Within ML-r²SCAN+rVV10, monolayer molybdenum ditelluride supported on hafnium ditelluride is found to have a unrelaxed work of separation of 0.27 J/m².
monolayer WSSe (Se side down) supported on magnesium(0001) was studied in ML-r²SCAN+rVV10, where its unrelaxed work of separation equals 0.38 J/m².
Within ML-r²SCAN+rVV10, monolayer molybdenum ditelluride supported on cobalt disilicide (110) is found to have a unrelaxed work of separation of 0.82 J/m².
monolayer bismuth oxybromide supported on palladium(111) was studied in ML-r²SCAN+rVV10, where its unrelaxed work of separation equals 0.65 J/m².
monolayer α-In2Se3 (tetrahedral indium down) supported on titanium nitride (100) was studied in ML-r²SCAN+rVV10, where its unrelaxed work of separation equals 0.57 J/m².
Within ML-r²SCAN+rVV10, monolayer tin diselenide supported on titanium nitride (110) is found to have a unrelaxed work of separation of 3.55 J/m².
Within ML-r²SCAN+rVV10, monolayer MoSSe (Se side down) on Cd(10-10) is found to have a unrelaxed work of separation of 0.43 J/m².
monolayer tin monoxide supported on graphite was studied in ML-r²SCAN+rVV10, where its unrelaxed work of separation equals 0.22 J/m².
monolayer h-BN supported on nickel(100) was studied in ML-r²SCAN+rVV10, where its unrelaxed work of separation equals 0.83 J/m².
Within ML-r²SCAN+rVV10, monolayer zirconium trisulfide supported on gold(110) is found to have a unrelaxed work of separation of 0.71 J/m².
monolayer phosphorene supported on titanium nitride (110) was studied in ML-r²SCAN+rVV10, where its unrelaxed work of separation equals 2.02 J/m².
monolayer gallium telluride supported on thallium(0001) was studied in ML-r²SCAN+rVV10, where its unrelaxed work of separation equals 0.37 J/m².
monolayer lead iodide supported on Cu3Au(111) was studied in ML-r²SCAN+rVV10, where its unrelaxed work of separation equals 0.39 J/m².
Within ML-r²SCAN+rVV10, monolayer zirconium trisulfide supported on titanium carbide (100) is found to have a unrelaxed work of separation of 0.43 J/m².
Within ML-r²SCAN+rVV10, monolayer bismuth oxybromide supported on palladium(100) is found to have a unrelaxed work of separation of 0.80 J/m².
Within ML-r²SCAN+rVV10, monolayer PdSe2 on V(110) is found to have a unrelaxed work of separation of 5.47 J/m².
monolayer tin disulfide supported on tungsten disilicide (110) was studied in ML-r²SCAN+rVV10, where its unrelaxed work of separation equals 3.17 J/m².
Within ML-r²SCAN+rVV10, monolayer molybdenum ditelluride supported on nickel disilicide (110) is found to have a unrelaxed work of separation of 0.40 J/m².
monolayer palladium diselenide supported on gallium(010) was studied in ML-r²SCAN+rVV10, where its unrelaxed work of separation equals 2.38 J/m².
Within ML-r²SCAN+rVV10, monolayer WSi2N4 supported on niobium(110) is found to have a unrelaxed work of separation of 0.46 J/m².
monolayer tin monosulfide supported on CuZn(110) was studied in ML-r²SCAN+rVV10, where its unrelaxed work of separation equals 0.82 J/m².
Within ML-r²SCAN+rVV10, monolayer palladium disulfide supported on rhodium ditelluride is found to have a unrelaxed work of separation of 0.32 J/m².
monolayer zirconium trisulfide supported on vanadium nitride (100) was studied in ML-r²SCAN+rVV10, where its unrelaxed work of separation equals 0.71 J/m².
Within ML-r²SCAN+rVV10, monolayer MoTe2 on Pt(110) is found to have a unrelaxed work of separation of 1.77 J/m².